Formula	Symmetry	Functional	Refractive index at 589 nm
C$_{17}$H$_{14}$O	P-1	ML-r2SCAN+rVV10 shifted to the HSE06 gap	1.93
CaGd$_{4}$Mg$_{3}$O$_{10}$	Pm	ML-r2SCAN shifted to the HSE06 gap	1.96
LiCa$_{2}$Cd$_{2}$SbO$_{8}$	Cccm	ML-r2SCAN shifted to the HSE06 gap	2.07
AgMn$_{2}$InS$_{4}$	I-42m	ML-r2SCAN+rVV10 shifted to the HSE06 gap	2.53
TlSbH$_{2}$Cl$_{8}$	P-1	ML-r2SCAN+rVV10 shifted to the HSE06 gap	1.91
C$_{7}$H$_{20}$ClO$_{2}$AsGe$_{2}$	P-1	ML-r2SCAN+rVV10 shifted to the HSE06 gap	1.69
CsY(SeO$_{4}$)$_{2}$	R-3	ML-r2SCAN shifted to the HSE06 gap	1.64
BaLaCrTiO$_{6}$	P2$_{1}$/m	ML-r2SCAN+U shifted to the HSE06 gap	2.29
CaZnF$_{4}$	C2/m	ML-r2SCAN+rVV10 shifted to the HSE06 gap	1.46
Sr5Al2Zr2N8	I41/a	ML-r2SCAN shifted to the HSE06 gap	2.41
KFe$_{2}$CuBr$_{8}$	Cm	ML-r2SCAN+U+rVV10 shifted to the HSE06 gap	2.53
LiPaPo$_{3}$	C2/m	ML-r2SCAN shifted to the HSE06 gap	3.98
Sr$_{6}$Bi$_{2}$SiAs	P2$_{1}$/c	ML-r2SCAN+rVV10 shifted to the HSE06 gap	3.74
Fr$_{2}$KZrOF$_{5}$	I4mm	ML-r2SCAN shifted to the HSE06 gap	1.61
C28H40ZnO2P2	C2221	ML-r2SCAN+rVV10 shifted to the HSE06 gap	1.70
SrLa$_{7}$YCu$_{7}$O$_{20}$	C2/c	ML-r2SCAN shifted to the HSE06 gap	2.39